Task: estimate the ML-r2SCAN+rVV10 with HSE06 band edges result for a L-Mg2NF(001)/tetragonal Ca2ZnN2(001) heterostructure.
Answer: valence band discontinuity ΔEv (positive if higher in Mg2NF) -1.03 eV

Q: What does ML-r2SCAN+rVV10 with HSE06 band edges give for P-3m1 MgO2H2(0001) on F-43m InP(110)?
A: The valence band discontinuity ΔEv (positive if higher in MgO2H2) is -0.32 eV.

Q: What does ML-r2SCAN+rVV10 with HSE06 band edges give for an orthorhombic LaAsTe(101)/cubic MgAl2O4(100) heterostructure?
A: The valence band discontinuity ΔEv (positive if higher in LaAsTe) is 4.44 eV.

Task: estimate the ML-r2SCAN+rVV10 with HSE06 band edges result for a cubic PtP2(110)/c-BN(110) heterostructure.
Answer: valence band discontinuity ΔEv (positive if higher in PtP2) 1.72 eV

Task: estimate the ML-r2SCAN+rVV10 with HSE06 band edges result for an orthorhombic PdF4(100)/rhombohedral Bi2GeTe4(0001) heterostructure.
Answer: valence band discontinuity ΔEv (positive if higher in PdF4) -2.10 eV

Q: What does ML-r2SCAN+rVV10 with HSE06 band edges give for a half-Heusler YPtSb(110)/HfO2(001) [Pbca] heterostructure, fit 2?
A: The valence band discontinuity ΔEv (positive if higher in YPtSb) is 4.77 eV.

Task: estimate the ML-r2SCAN+rVV10 with HSE06 band edges result for a rhombohedral SnSb2Te4(0001)/tetragonal Ba4Sb2O(001) heterostructure.
Answer: valence band discontinuity ΔEv (positive if higher in SnSb2Te4) -0.29 eV

Task: estimate the ML-r2SCAN+rVV10 with HSE06 band edges result for a trigonal MgBr2(0001)/orthorhombic Na3AgO2(011) heterostructure, fit 2.
Answer: valence band discontinuity ΔEv (positive if higher in MgBr2) -4.69 eV

Task: estimate the ML-r2SCAN+rVV10 with HSE06 band edges result for Pnma Sr2Sn(100) on Pnma Ba3GeO(010).
Answer: valence band discontinuity ΔEv (positive if higher in Sr2Sn) 0.04 eV

Task: estimate the ML-r2SCAN+rVV10 with HSE06 band edges result for a tetragonal NbO2(100)/tetragonal ScPO4(110) heterostructure.
Answer: valence band discontinuity ΔEv (positive if higher in NbO2) 3.88 eV

Q: What does ML-r2SCAN+rVV10 with HSE06 band edges give for an orthorhombic LaGaO3(100)/orthorhombic Ag2GeS3(100) heterostructure?
A: The valence band discontinuity ΔEv (positive if higher in LaGaO3) is -1.83 eV.

Task: estimate the ML-r2SCAN+rVV10 with HSE06 band edges result for R-3m Ba3V2O8(01-12) on C2221 Y3TaO7(010).
Answer: valence band discontinuity ΔEv (positive if higher in Ba3V2O8) -0.94 eV

Task: estimate the ML-r2SCAN+rVV10 with HSE06 band edges result for Fm-3m KBr(100) on I-4 ZnGa2S4(100).
Answer: valence band discontinuity ΔEv (positive if higher in KBr) 1.29 eV

Task: estimate the ML-r2SCAN+rVV10 with HSE06 band edges result for a rhombohedral KErS2(0001)/cubic Ge(111) heterostructure (remark: 4f levels left out).
Answer: valence band discontinuity ΔEv (positive if higher in KErS2) -0.43 eV

Task: estimate the ML-r2SCAN+rVV10 with HSE06 band edges result for R-3m AgScO2(0001) on I23 Bi12SiO20(100).
Answer: valence band discontinuity ΔEv (positive if higher in AgScO2) 1.04 eV

Q: What does ML-r2SCAN+rVV10 with HSE06 band edges give for R-3m CdCl2(0001) on Imma Zn2SnO4(001) [spinel (100)]?
A: The valence band discontinuity ΔEv (positive if higher in CdCl2) is -2.54 eV.